VCo4BRh (Cmm2) was studied in ML-r2SCAN meta-GGA, where its DOS spin polarization at EF equals -46 %.
Nd6GeSi2 (P21/c) was studied in ML-r2SCAN meta-GGA, where its plasmonic quality factor −ε1/ε2 at 633 nm equals 0.01.